Surrogate-model predictions

According to ML-r2SCAN+rVV10, Fd-3m SrPd2(110) on Pnma CaSnO3(100) (remark: this method failed a lab check: work of separation) has an ideal work of separation (W_sep) of 1.97 J/m^2.

At the ML-r2SCAN+rVV10 level, R3m RbIO3(11-20) on R-3m TlBiTe2(10-14) shows an ideal work of separation (W_sep) of 0.37 J/m^2.

According to ML-r2SCAN+rVV10, Fm-3m TiN(100) on Pa-3 PtAs2(100) (remark: this method failed a lab check: work of separation) has an ideal work of separation (W_sep) of 1.68 J/m^2.

According to ML-r2SCAN+rVV10, a film of Cu(001) on Ca-terminated CaTiO3(010) (remark: this method failed a lab check: a work of adhesion's change between two substrates) has a separation work of 0.95 J/m^2.